# Output of a DFT surrogate for possibly hypothetical materials

| compound | theory | remark | predicted band gap energy by the Tauc method [eV] |
|---|---|---|---|
| melt-quenched amorphous silicon boron oxynitride (Si0.94B0.06O1.068N0.601) | ML-r2SCAN with HSE06's shift | a learned potential made the glass; this method failed a lab check | 5.3 |